Estimates for ideal, clean interfaces

Calculations on the Ti<sub>2</sub>AlC(0001) [P6<sub>3</sub>/mmc]/Mo(110) [Im-3m] interface with surrogate r2SCAN+rVV10 yield an interface separation energy of 4.9 J m⁻². Calculations on Pmn21 Cu2CdSiSe4(010) on P2/c LuTaO4(010) with surrogate r2SCAN+rVV10 yield an interface separation energy of 0.3 J m⁻². Calculations on Pt(001) on MoB(112) (α-MoB type) with surrogate r2SCAN+rVV10 (remark: this method has passed no lab check, and failed one on pairs that react) yield a work of interfacial separation per unit area of 4.6 J m⁻². Calculations on Fm-3m Ir(111) on I-42d CuBSe2(103) with surrogate r2SCAN+rVV10 (remark: this method failed a lab check: work of separation) yield an interface separation energy of 1.8 J m⁻². With surrogate r2SCAN+rVV10, we obtain for the MgTe(10-10) [P6<sub>3</sub>mc]/Ga<sub>2</sub>O<sub>3</sub>(10-11) [R-3c] interface an interface separation energy of 1.3 J m⁻². Calculations on Cmcm NiB(111) on Fm-3m HoS(100) with surrogate r2SCAN+rVV10 yield an interface separation energy of 1.9 J m⁻². Calculations on the Rb<sub>2</sub>PbCl<sub>6</sub>(111) [Fm-3m]/MoTe<sub>2</sub>(0001) [P6<sub>3</sub>/mmc] interface with surrogate r2SCAN+rVV10 yield an interface separation energy of 0.3 J m⁻². Calculations on Fd-3m Ag2MoO4(110) on P42/nmc ZrO2(100) with surrogate r2SCAN+rVV10 yield an interface separation energy of 1.2 J m⁻². With surrogate r2SCAN+rVV10, we obtain for Fm-3m Ag(100) on Fm-3m Co2FeAl(111) an interface separation energy of 2.5 J m⁻². With surrogate r2SCAN+rVV10, we obtain for the Fe<sub>2</sub>B(211) [I4/mcm]/ErAuSn(110) [F-43m] interface (remark: this method failed a lab check: work of separation) an interface separation energy of 2.7 J m⁻². Calculations on the Mo<sub>3</sub>Ge(110) [Pm-3n]/Cu<sub>2</sub>ZnSiTe<sub>4</sub>(110) [I-42m] interface with surrogate r2SCAN+rVV10 (remark: this method failed a lab check: work of separation) yield an interface separation energy of 2.7 J m⁻². Calculations on the ScAl<sub>3</sub>(110) [Pm-3m]/WSi<sub>2</sub>(001) [I4/mmm] interface with surrogate r2SCAN+rVV10 yield an interface separation energy of 2.9 J m⁻². Calculations on the SiSe<sub>2</sub>(010) [Ibam]/LiH(100) [Fm-3m] interface with surrogate r2SCAN+rVV10 yield an interface separation energy of 0.2 J m⁻². With surrogate r2SCAN+rVV10, we obtain for the TiGe<sub>2</sub>(111) [Fddd]/PbZrO<sub>3</sub>(100) [Pbam] interface (remark: this method failed a lab check: work of separation) an interface separation energy of 0.8 J m⁻². Calculations on the AgLaOS(001) [P4/nmm]/Ge(110) [Fd-3m] interface with surrogate r2SCAN+rVV10 yield an interface separation energy of 1.2 J m⁻². Calculations on the Nb<sub>3</sub>Au(110) [Pm-3n]/Ni<sub>2</sub>In<sub>3</sub>(01-11) [P-3m1] interface with surrogate r2SCAN+rVV10 yield an interface separation energy of 3.2 J m⁻². Calculations on the FeAl<sub>3</sub>Si<sub>2</sub>(001) [Pbcn]/Ag<sub>2</sub>F(01-11) [P-3m1] interface with surrogate r2SCAN+rVV10 yield an interface separation energy of 2.6 J m⁻². Calculations on the CoSi(111) [P2<sub>1</sub>3]/LuRh<sub>2</sub>(111) [Fd-3m] interface with surrogate r2SCAN+rVV10 yield an interface separation energy of 3.9 J m⁻². Calculations on the Er<sub>2</sub>O<sub>2</sub>Se(0001) [P-3m1]/WS<sub>2</sub>(0001) [P6<sub>3</sub>/mmc] interface with surrogate r2SCAN+rVV10 yield an interface separation energy of 0.4 J m⁻². Calculations on Pm-3m FeRh(110) on P21/m ZrSe3(001) with surrogate r2SCAN+rVV10 (remark: this method failed a lab check: work of separation) yield an interface separation energy of 1.9 J m⁻². With surrogate r2SCAN+rVV10, we obtain for CoAl(110) on GeO<sub>2</sub>(101) (rutile structure) (remark: this method failed a lab check: a work of adhesion's change between two substrates) a work of interfacial separation per unit area of 2.3 J m⁻². With surrogate r2SCAN+rVV10, we obtain for Fm-3m VN(100) on Fm-3m Na2Te(110) (remark: this method failed a lab check: work of separation) an interface separation energy of 0.4 J m⁻². Calculations on the YSi(010) [Cmcm]/PtSn(10-10) [P6<sub>3</sub>/mmc] interface with surrogate r2SCAN+rVV10 yield an interface separation energy of 1.8 J m⁻². Calculations on the Nb<sub>2</sub>GaC(0001) [P6<sub>3</sub>/mmc]/TiGa<sub>3</sub>(001) [I4/mmm] interface with surrogate r2SCAN+rVV10 yield an interface separation energy of 4.4 J m⁻².